Rough figures, taken from calculations and perturbed at random

| Compound | Space group | System | Theory | Remark | Result |
|---|---|---|---|---|---|
| h-boron nitride | - | pair made of Si replacing B and interstitial H (Si_B–H_i) | approximate DFT-HSE06 | - | binding energy (positive if they attract) (Si_B(+1) + H_i(-1) → Si_B–H_i(0)) 3.08 eV |
| beta-Ga2O3 | C2/m | S on O's site | approximate DFT-HSE06 | - | transition level above valence band (+2/0) 1.47 eV |
| rhombohedral lanthanum aluminum oxide | - | pair made of Ca replacing La and Ca replacing La (CaLa–CaLa) | approximate DFT-HSE06 | - | binding energy (positive if they attract) (between neutral defects) 0.35 eV |
| wurtzite BeO | P63mc | B on Be's site next to B on Be's site | approximate DFT-HSE06 | the host may rearrange around B_Be–B_Be(-4); B_Be–B_Be(-4) may not be converged | transition level above valence band (-2/-4) 7.95 eV |
| germanium | - | pair made of a N substitutional and a Si substitutional (NGe–SiGe) | approximate DFT-HSE06 | - | binding energy (positive if they attract) (between neutral defects) 0.18 eV |
| α-Al2O3 | R-3c | Hf on Al's site next to Zr on Al's site | approximate DFT-HSE06 | some electrons of Hf_Al–Zr_Al(-3) may be the host's own | transition level above valence band (-2/-3) 8.82 eV |
| gallium antimonide | - | Ta diffusing interstitially, charge state +1, unpaired electrons: 2 | approximate DFT-r2SCAN | The search reached its limit of time before it had tried every likely hop, so a lower path is likelier than usual | migration barrier (in all three dimensions) 1.62 eV |
| monoclinic hafnium dioxide | - | pair made of C replacing O and Mg replacing Hf (CO–MgHf) | approximate DFT-HSE06 | - | transition level below conduction band (+1/0) 2.34 eV |
| 2H-molybdenum(IV) sulfide | P63/mmc, No. 194 | pair made of Se replacing S and a S vacancy (SeS–VS) | approximate DFT-HSE06 | Se_S–v_S(-1) has its parts in two layers | binding energy (positive if they attract) (Se_S(0) + v_S(-1) → Se_S–v_S(-1)) 0.1 eV |
| HfZrO4 | Pc | W on Hf's site next to a vacancy of Zr, an ordered alloy | approximate DFT-HSE06 | a level of W_Hf–v_Zr may be missing | transition level above valence band (-3/-4) 4.05 eV |
| cuprite dicopper oxide | - | pair made of Cl replacing O and interstitial H (Cl_O–H_i) | approximate DFT-HSE06 | - | transition level above valence band (-1/-2) 1.73 eV |
| beta-Si3N4 | P63/m | Al on Si's site next to Hf on Si's site | approximate DFT-HSE06 | some electrons of Al_Si–Hf_Si(-2) may be the host's own; some electrons of Al_Si–Hf_Si(-3) may be the host's own | transition level above valence band (-2/-3) 4.85 eV |
| bixbyite yttrium(III) oxide | - | pair made of Zr replacing Y and interstitial O (Zr_Y–O_i) | approximate DFT-HSE06 | - | binding energy (positive if they attract) (Fermi level at mid-gap) 0.25 eV |
| rutile stannic oxide | P42/mnm, No. 136 | pair made of In replacing Sn and Sb replacing Sn (InSn–SbSn) | approximate DFT-HSE06 | - | binding energy (positive if they attract) (between neutral defects) 3.22 eV |
| 4H-silicon carbide | P63mc, No. 186 | pair made of F replacing C and vanadium replacing Si | approximate DFT-HSE06 | - | binding energy (positive if they attract) (F_C(0) + vanadium_Si(-1) → F_C–vanadium_Si(-1)) 1.92 eV |
| gallium(III) arsenide | - | pair made of O replacing As and Si replacing Ga (OAs–SiGa) | approximate DFT-HSE06 | the host may rearrange around O_As(-1) | binding energy (positive if they attract) (O_As(-1) + Si_Ga(+1) → O_As–Si_Ga(0)) 0.47 eV |
| aluminum nitride | - | pair made of Ca replacing Al and Ca replacing Al (CaAl–CaAl) | approximate DFT-HSE06 | - | transition level above valence band (+2/+1) -0.08 eV |
| silicon | - | pair made of an Al substitutional and interstitial Fe (Al_Si–Fe_i) | approximate DFT-HSE06 | - | binding energy (positive if they attract) (between neutral defects) 1.62 eV |
| magnesia | - | pair made of N replacing O and Na replacing Mg (NO–NaMg) | approximate DFT-HSE06 | - | binding energy (positive if they attract) (N_O(+1) + Na_Mg(-1) → N_O–Na_Mg(0)) 0.42 eV |
| anatase titania | - | pair made of Y replacing Ti and Y replacing Ti (YTi–YTi) | approximate DFT-HSE06 | - | transition level above valence band (-1/-2) 0.92 eV |
| gallium(III) nitride | - | pair made of Mn replacing Ga and interstitial Ga (Mn_Ga–Ga_i) | approximate DFT-HSE06 | Mn_Ga–Ga_i(+1) has rearranged away from the named sites; Mn_Ga–Ga_i(0) has rearranged away from the named sites; at or just beyond a band edge in HSE06 | transition level below conduction band (+1/0) -0.23 eV |
| α-quartz silicon dioxide | P3221, No. 154 | pair made of C replacing O and P replacing Si (CO–PSi) | approximate DFT-HSE06 | - | binding energy (positive if they attract) (C_O(0) + P_Si(+1) → C_O–P_Si(+1)) 0.29 eV |
| bulk 2H-tungsten diselenide | P63/mmc, No. 194 | Mo diffusing interstitially, charge state +1, unpaired electrons: 5 | approximate DFT-r2SCAN | - | migration barrier (within the (0 0 1) plane) 0.79 eV |
| bulk 2H-tungsten disulphide | P63/mmc, No. 194 | Na diffusing interstitially, charge state +1 | approximate DFT-r2SCAN | r2SCAN's barrier changed by -0.16 eV from the smaller supercell to the larger, so it may not be converged in the cell's size | migration barrier (within the (0 0 1) plane) 0.89 eV |
| bixbyite indium sesquioxide | Ia-3, No. 206 | Mo diffusing interstitially, charge state +6 | approximate DFT-r2SCAN | r2SCAN's barrier changed by -0.56 eV from the smaller supercell to the larger, so it may not be converged in the cell's size; In r2SCAN another form that isn't compact lies up to 0.7 eV below the one that the barrier counts from; The lowest form's or the saddle's largest moves, in the smaller cell and then in HSE06, add up to over 0.8 Å, so HSE06's value is less sure | migration barrier (in all three dimensions) 2.36 eV |
| indium(III) phosphide | - | Ga diffusing interstitially, charge state +3 | approximate DFT-HSE06 | - | migration barrier (in all three dimensions) 1.5 eV |
| hafnon (hafnium orthosilicate) | - | pair made of La replacing Hf and Y replacing Hf (LaHf–YHf) | approximate DFT-HSE06 | - | binding energy (positive if they attract) (between neutral defects) 0.12 eV |
| zinc blende ZnS | F-43m, No. 216 | Co diffusing interstitially, charge state +2, unpaired electrons: 3 | approximate DFT-HSE06 | - | migration barrier (in all three dimensions) 0.51 eV |
| disilicon dinitride oxide | Cmc21, No. 36 | pair made of Al replacing Si and a N antisite on the O site (AlSi–NO) | approximate DFT-HSE06 | - | binding energy (positive if they attract) (between neutral defects) 0.29 eV |
| BAs | F-43m | Ca migration by the vacancy mechanism, zinc-blende, on B's site, paired with a vacancy of B, charge -4 | approximate DFT-r2SCAN | The guest and the vacancy have formal charges of one sign, so they may repel, and be kept together only by the definition; The r2SCAN search in 216 sites also met a path whose top is at only about 3.2 eV | migration barrier (in all three dimensions) 3.24 eV |
| CaF2 | Fm-3m | La on Ca's site next to a vacancy of F | approximate DFT-HSE06 | - | binding energy (positive if they attract) (La_Ca(+1) + v_F(-1) → La_Ca–v_F(0)) 1.12 eV |
| tetragonal strontium titanium oxide | I4/mcm, No. 140 | Ga diffusing interstitially, charge state +3 | approximate DFT-HSE06 | - | migration barrier (in all three dimensions) 0.92 eV |